These calculated values have been blurred a little, so none is exact

compound & case & functional & remark & result \\
\hline
hexagonal GaN & Al_Ga-Li_Ga complex & approximate HSE06 & - & location of ε(-1/-2) above the valence band edge 1.01 eV \\
ferroelectric orthorhombic HfO2 & C_O substitution paired with a H atom at an interstitial site & approximate HSE06 & the host may rearrange around C_O–H_i(+7); C_O–H_i(+7) may not be converged; C_O–H_i(+5) may not be converged & transition level above valence band (+7/+5) 1.8 eV \\
4H-SiC & chlorine atom occupying a carbon site paired with a V_C vacancy & approximate HSE06 & Cl_C–v_C(+4) may not be converged & transition level above valence band (+4/+3) 0.02 eV \\